compound, space group, method, vibrational Helmholtz energy A_vib at 200 K [meV/atom]
CaV3O7, Pnma, ML-r2SCAN+U, 65